Please note that all values here are machine-learned estimates of the indicated method's results, not actual calculations or measurements. Some random noise has been added.

We consider a single N atom replacing Si at the interface that Si(001) forms with TiAl3 (remark: an idealized interface), for which the ML-r2SCAN interfacial dopant segregation energy is -3.0 eV.
Using ML-r2SCAN, we find that the interface segregation energy for Sn at a site normally held by Si at the interface of Si(001) with an overlayer of TaGe2 (remark: an idealized interface) is about 0.05 eV.
Within the ML-r2SCAN approximation, the dopant segregation energy (best interface site relative to the semiconductor interior, negative if the interface is preferred) for Se at a site normally held by Ge at an interface site in the Pt2Ga3/Ge(001) stack (remark: an idealized interface) takes the value about -1.8 eV.
Question: For Te on a host lattice site at the boundary between Si(001) and a film of amorphous Al0.6Ti0.4O1.7 (remark: an idealized interface; a learned potential made the glass), what is the energy of segregation (dopant at the optimal interface site minus dopant in the semiconductor) in ML-r2SCAN? Answer: -0.8 eV.
Based on ML-r2SCAN, the interfacial segregation energy for the As_Si substitutional defect at an interface site in the Gd/Si(001) stack (remark: an idealized interface) is estimated at -2.4 eV.
We consider the Sb-on-Si substitution located at the Si(110)/V3Ge (relaxed from COD 1538974) boundary (remark: an idealized interface), for which the ML-r2SCAN dopant segregation energy is -1.0 eV.
Within ML-r2SCAN, the bulk-to-interface segregation energy for the RhSi/Ge(001) heterointerface hosting the Sb_Ge substitutional defect (remark: an idealized interface) comes to -1.35 eV.
The short answer is that the ML-r2SCAN segregation energy (negative when the best interface site is more stable than a site inside the semiconductor) for a single Zr interstitial where NiGe meets Ge(001) (remark: an idealized interface) is -2.44 eV.
